These calculated values have been blurred a little, so none is exact

compound	space group	system	theory	binding energy (positive if they attract) (Fermi level at the conduction band's bottom) [eV]
HfO₂	Pca2₁	(N(O) + Y(Hf)) complex	approximate HSE	-0.31